None of the values below was calculated or measured; each is a machine-learned estimate of what the named method would yield. Some random noise has been added.

The binding energy E_b (neutral defects, > 0 is attractive) that surrogate HSE06 hybrid DFT assigns to the complex formed by a niobium substitutional on germanium and a copper substitutional on germanium in zinc-blende Si0.5Ge0.5 (alloy in an ordered configuration) is 1.1 eV.
For the segregation energy per atom (most stable interface position minus a position inside the semiconductor) of the Pt$_2$Sn$_3$/silicon(110) interface with an extra Ti atom between lattice sites (remark: an idealized interface), surrogate r2SCAN meta-GGA yields about -1.6 eV.
With exchange and correlation described by surrogate r2SCAN meta-GGA, the relaxed separation work (lower of the values for leaving the impurity on the film or on the substrate) for the platinum(111)-on-lanthanum oxide (0001) interface carrying N at a dose of 5.3e14 cm^-2 (remark: not checked against measurements) is about 0.9 J m⁻².
Here the relaxed work of separation (cost per unit area of detaching the film, with the impurity on the more favourable face) for cobalt aluminide (110) on Co-terminated cobalt monosilicide (111) with a sheet density of 1.3e15 H atoms per cm² where the two meet (remark: this method has passed no lab check, and failed one on pairs that react) is given by surrogate r²SCAN+rVV10 as 1.43 J m⁻².
Surrogate HSE06 hybrid DFT puts the E_bind (energy cost of separating the pair) for neutral defects for a Cd atom occupying a Ge lattice site neighboring a Sr atom occupying a Si lattice site (CdGe–SrSi) in zinc blende Si0.5Ge0.5 (#216, compositionally ordered alloy) at about 1.58 eV.
According to surrogate HSE06 hybrid DFT, the E_bind for neutral defects (> 0 is attractive) for a Hf-on-Si substitution next to a Cr-on-Si substitution in zinc blende Si0.5Ge0.5 (chemically ordered alloy) equals 0.4 eV.
Estimated association energy (energy cost of separating the pair) for neutral pair from neutral constituents for a Pt_B-Ru_i pair in cubic boron monoarsenide (No. 216) (surrogate HSE06 hybrid DFT): about 1.5 eV.
Surrogate r²SCAN+rVV10 puts the interfacial work of separation for a layer of aluminum(111) on a substrate of B-terminated tantalum diboride (0001) with 1.7 atoms of C per square nanometre sandwiched between them (remark: this method has passed no lab check, and failed one on pairs that react) at about 2.3 J m⁻².
For the trap binding energy (last interstitial only, all species neutral, positive if trapped) for the complex formed when one Pt atom in an interstitial position joins the vacancy-dopant cluster Si2V in diamond-cubic Ge, the surrogate HSE06 hybrid DFT value is 5.0 eV.
Applied to the niobium(110)/magnesium titanate (10-14) stack with 8.0e14 atoms/cm² of B between the layers (remark: not checked against measurements), surrogate r2SCAN meta-GGA gives the separation energy per unit area (after relaxation, impurity kept on the side that minimizes the energy) as about 0.9 J m⁻².
Method: surrogate HSE06 hybrid DFT; property: association energy for neutral defects (energy released on pairing); structure: a pair made of Cr at the Ga position and B at the Ga position in cubic gallium(III) arsenide; value: 0.42 eV.
